compound & space group & functional & shear modulus [GPa] \\
\hline
ZrTi$_5$Zn$_4$ & P4/mmm & ML-r2SCAN meta-GGA & 53 \\